Approximate values: calculated results with some random noise added.

The barrier to migration in the [0 1 0] direction that approximate r²SCAN assigns to Mn migration by the interstitial mechanism in Ga2O3 (C2/m, β-phase, charge +2, unpaired electrons: 5) is 0.5 eV.
The value we adopt for the approximate HSE06 barrier to migration in the [0 1 0] direction of diffusion of interstitial Mg in θ-alumina (+2 charge state) is 0.46 eV.
In the approximate r²SCAN description of diffusion of interstitial He in ordered ferroelectric Hf0.5Zr0.5O2 (neutral), the migration energy for two-dimensional diffusion in the (0 1 0) plane is about 1.2 eV.
Our approximate r²SCAN estimate of the energy barrier for three-dimensional migration for diffusion of interstitial W in bixbyite scandium oxide (+6 charge state) (remark: r2SCAN's barrier changed by -1.05 eV from the smaller supercell to the larger, so it may not be converged in the cell's size; In r2SCAN a form with the displaced host atom further from the guest, or the host further rearranged, lies up to 1.3 eV below the lowest compact form) is about 2.2 eV.
For diffusion of interstitial F in aluminum arsenide (-1 charge state), the energy barrier for three-dimensional migration expected from approximate HSE06 is 1.42 eV.
Approximate r²SCAN predicts the energy barrier for three-dimensional migration for diffusion of interstitial H in corundum alumina (+1 charge state) to be about 1.25 eV.
